Task: estimate the ML-DFT (r2SCAN) result for the barium titanium oxide Ba2TiO4 in C2/m, #12.
Answer: directionally averaged lattice thermal conductivity κ_l at room temperature for a monoisotopic composition (Peierls–Boltzmann equation, r2SCAN) 1.81 W/(m K)

Q: What does ML-r²SCAN+U and HSE06 give for SmCrFeBO6 in Pnma?
A: The static k value is 15.0.

Q: What does ML-DFT (r2SCAN) give for glassy Ir80B17W3 (remark: a learned potential made the glass)?
A: The formation energy per atom is 0.02 eV per atom.

Q: What does ML-DFT (r2SCAN) give for a single Rh ↔ Pt site swap in intermetallic PtRh7 in Fm-3m, #225 (charge: 0)?
A: The E_f (close antisite pair) is 0.00 eV.

Q: What does ML-DFT (r2SCAN) give for TiO2-doped Ta2O5 glass (24.6 mol% TiO2) (remark: a learned potential made the glass)?
A: The low-frequency dielectric constant is 20.3.

Task: estimate the ML-r²SCAN+rVV10 result for the Cs6SeCl4 (13-41) surface in R-3c, #167.
Answer: surface energy γ 0.23 J m⁻²

Task: estimate the ML-DFT (r2SCAN) result for Si12P6La in Im-3, #204.
Answer: G-modulus 39.8 GPa

Task: estimate the ML-r²SCAN+rVV10 result for a film of cubic ScAs(100) on orthorhombic Bi2O2S(110) (remark: this method failed a lab check).
Answer: work per unit area to separate the interface into two free surfaces 0.63 J m⁻²

Task: estimate the ML-r²SCAN+rVV10 result for P and S on each other's sites in Al4(P2S6)3 in C2 (charge: 0).
Answer: E_f (close antisite pair) 3.07 eV

Task: estimate the ML-r²SCAN+rVV10 result for the (110) surface of GeO2 in P42/mnm.
Answer: E_vac − E_VBM 8.17 eV

Q: What does ML-r²SCAN+rVV10 give for ML α-In2Se3 (octahedral In down)/Ti2CCl2?
A: The unrelaxed work of separation W_sep is 0.24 J m⁻².

Task: estimate the ML-DFT (r2SCAN) result for the Tm3Sc21Ge8Se8 (11-1) surface in C2/c, #15.
Answer: electron work function 3.19 eV

Task: estimate the ML-DFT (r2SCAN) result for the intermetallic Mo2Bi3 (100) surface in C2/m, #12.
Answer: electron work function 4.15 eV

Q: What does ML-DFT (r2SCAN) give for the nickel gallium germanide Ni4Ga3Ge in Im-3m, #229 (remark: without LO-TO splitting)?
A: The top zone-centre optical mode is 240 cm^-1.

Q: What does ML-DFT (r2SCAN) give for intermetallic Ce2Cu3In5 in Cmc21, #36?
A: The plasma energy ħω_p (r2SCAN) is 2.40 eV.

Task: estimate the ML-r²SCANh result for the barium bismuth oxide Ba2Bi2O5 in P21/m, #11.
Answer: static k value 13.6